Surrogate-model predictions

| compound | functional | remark | ideal work of separation (W_sep) [J/m2] |
|---|---|---|---|
| face-centered cubic Rh(111) on a D8m W5Si3(101) substrate | ML-predicted r2SCAN+rVV10 | - | 5.36 |
| orthorhombic RuGa2(010) on a cubic BAs(110) substrate | ML-predicted r2SCAN+rVV10 | - | 1.75 |
| tetragonal Pd4S(110) on a B1 LiF(100) substrate | ML-predicted r2SCAN+rVV10 | this method failed a lab check: work of separation | 0.57 |
| cubic SrS(100) on a post-perovskite CaPtO3(011) substrate | ML-predicted r2SCAN+rVV10 | - | 1.2 |
| 3C-Ag(100) on a hexagonal MgB2(0001) substrate | ML-predicted r2SCAN+rVV10 | - | 2.63 |
| cubic Ge(110) on a cubic BaZrO3(100) substrate | ML-predicted r2SCAN+rVV10 | - | 0.73 |
| hexagonal Re(0001) on a hexagonal BaNiO3(11-20) substrate | ML-predicted r2SCAN+rVV10 | this method failed a lab check: work of separation | 2.2 |
| P63mc MoN(11-20) on P63/mmc Nb2AlC(0001) | ML-predicted r2SCAN+rVV10 | - | 4.53 |